Estimates for ideal, clean interfaces

B₆O(101̄1) (R3̄m) grown on CaSe(100) (Fm3̄m)
functional: ML-r2SCAN+rVV10
work of interfacial separation: 1.5 J/m^2

MnO₂(101) (P4₂/mnm) grown on CuGaSe₂(101) (I4̄2d)
functional: ML-r2SCAN+rVV10
work of interfacial separation: 0.8 J/m^2

CsAu(100) (Pm3̄m) grown on AgCoO₂(101̄0) (P6₃/mmc)
functional: ML-r2SCAN+rVV10
work of interfacial separation: 0.8 J/m^2

BaTiO₃(100) (P4mm) grown on Al₂O₃(100) (C2/m)
functional: ML-r2SCAN+rVV10
work of interfacial separation: 2.1 J/m^2